A fitted model's guesses for real and hypothetical materials (not first-principles results):

When a-Ba0.4Sb0.09Te0.51 is calculated with ML-DFT (r2SCAN) (remark: a learned potential made the glass), the total dielectric constant (electronic + ionic) is 19.8.

When a-Ge0.35Sb0.27Se0.38 is calculated with ML-DFT (r2SCAN) (remark: a learned potential made the glass), the total dielectric constant (electronic + ionic) is 25.9.

When amorphous SiYMgNaOx (Si:Y:Mg:Na = 57:20:15:8) is calculated with ML-DFT (r2SCAN) (remark: a learned potential made the glass), the total dielectric constant (electronic + ionic) is 7.7.

We ran ML-DFT (r2SCAN) on a-Ga0.63Sn0.37O1.685 (remark: a learned potential made the glass) and found that its total dielectric constant (electronic + ionic) is 12.9.

We ran ML-DFT (r2SCAN) on a-Ta0.52Lu0.29Si0.19O2.115 (remark: a learned potential made the glass) and found that its total dielectric constant (electronic + ionic) is 13.3.

We ran ML-DFT (r2SCAN) on amorphous Zn35Sr26Zr23Sn16 oxide (remark: a learned potential made the glass) and found that its total dielectric constant (electronic + ionic) is 15.6.

When a-Si0.52Mg0.32P0.16O1.76 is calculated with ML-DFT (r2SCAN) (remark: a learned potential made the glass), the total dielectric constant (electronic + ionic) is 5.49.

We ran ML-DFT (r2SCAN) on a-Al0.44B0.29Ti0.27O1.635 (remark: a learned potential made the glass) and found that its total dielectric constant (electronic + ionic) is 10.1.

When a-In0.61Ga0.21Ge0.18O1.59 is calculated with ML-DFT (r2SCAN) (remark: a learned potential made the glass), the total dielectric constant (electronic + ionic) is 13.9.

We ran ML-DFT (r2SCAN) on a-Ge0.23Si0.18Sb0.07Te0.52 (remark: a learned potential made the glass) and found that its total dielectric constant (electronic + ionic) is 20.3.

When a-Ba0.74N0.13H0.13 (ρ = 2.501 g/cm³) is calculated with ML-DFT (r2SCAN) (remark: a learned potential made the glass), the total dielectric constant (electronic + ionic) is 16.1.

When amorphous B67C24H9 at 2.531 g/cm³ is calculated with ML-DFT (r2SCAN) (remark: a learned potential made the glass), the total dielectric constant (electronic + ionic) is 15.0.